Estimated by a model fitted to DFT

Fd-3m PrPt2(110) deposited on Cmce CoGe2(201) by surrogate r²SCAN+rVV10 → work of separation 2.93 J/m²
Im-3m Nb(100) deposited on C2221 Y3TaO7(010) by surrogate r²SCAN+rVV10 (remark: this method failed a lab check: work of separation) → work of separation 1.46 J/m²
Im-3m Na(111) on Fm-3m Pt(111) by surrogate r²SCAN+rVV10 → work of separation 2.22 J/m²
R-3m Y2C(10-14) on P6/mmm ThIr5(10-10) by surrogate r²SCAN+rVV10 → work of separation 3.55 J/m²
P63/mmc NiSb(0001) deposited on I4/mmm Bi2O2Te(101) by surrogate r²SCAN+rVV10 (remark: this method failed a lab check: work of separation) → work of separation 1.71 J/m²
Pnnm Pd2B(010) on Fm-3m Li2Te(111) by surrogate r²SCAN+rVV10 (remark: this method failed a lab check: work of separation) → work of separation 1.11 J/m²
Fm-3m Cu(110) deposited on I4/mmm HfH2(112) by surrogate r²SCAN+rVV10 → work of separation 2.54 J/m²
Im-3m W(100) deposited on P4/mmm BaNb4O6(001) by surrogate r²SCAN+rVV10 → work of separation 2.64 J/m²
Pnma Ru2Si(010) deposited on F-43m NbFeSb(110) by surrogate r²SCAN+rVV10 (remark: this method failed a lab check: work of separation) → work of separation 3.96 J/m²
I4/mcm Zr2Ni(101) deposited on P63/mmc Ti(10-10) by surrogate r²SCAN+rVV10 → work of separation 3.77 J/m²
Pm-3m Po(100) on Fm-3m NaF(100) by surrogate r²SCAN+rVV10 (remark: this method failed a lab check: work of separation) → work of separation 0.22 J/m²
Pnma SrNbO3(100) deposited on P4/nmm BiOCl(001) by surrogate r²SCAN+rVV10 (remark: this method failed a lab check: work of separation) → work of separation 0.79 J/m²
P4/nmm BiOBr(001) deposited on Pa-3 MgSe2(100) by surrogate r²SCAN+rVV10 → work of separation 0.22 J/m²
P63/mmc Ti3AlC2(0001) on Pm-3n Nb3Sn(110) by surrogate r²SCAN+rVV10 → work of separation 3.8 J/m²
P6/mmm YB2(10-11) deposited on Pnma Sr2Si(001) by surrogate r²SCAN+rVV10 (remark: this method failed a lab check: work of separation) → work of separation 1.28 J/m²
Pm-3m Ni3Ge(110) deposited on Fd-3m ZnRh2O4(110) by surrogate r²SCAN+rVV10 (remark: this method failed a lab check: work of separation) → work of separation 3.19 J/m²
Pm-3m CuAu3(100) deposited on Fm-3m KH(100) by surrogate r²SCAN+rVV10 (remark: this method failed a lab check: work of separation) → work of separation 1.15 J/m²
Fm-3m Co(110) deposited on I-4 Ti3Ge(110) by surrogate r²SCAN+rVV10 → work of separation 4.16 J/m²
Pnma IrSi(011) deposited on P4mm BaTiO3(110) by surrogate r²SCAN+rVV10 (remark: this method failed a lab check: work of separation) → work of separation 1.62 J/m²
Fm-3m Pb(110) deposited on P21/m TiS3(10-1) by surrogate r²SCAN+rVV10 (remark: this method failed a lab check: work of separation) → work of separation 0.51 J/m²
I4/mmm Ba2HfS4(001) deposited on F-43m InSb(110) by surrogate r²SCAN+rVV10 → work of separation 0.35 J/m²
Fm-3m Ni(111) on P63/mmc Tc(10-11) by surrogate r²SCAN+rVV10 → work of separation 5.23 J/m²
Cmcm CaTi2O4(001) deposited on P-3m1 HfTe2(0001) by surrogate r²SCAN+rVV10 → work of separation 1.15 J/m²
P42/mnm CoGa3(111) deposited on I4/mmm WSi2(110) by surrogate r²SCAN+rVV10 → work of separation 2.74 J/m²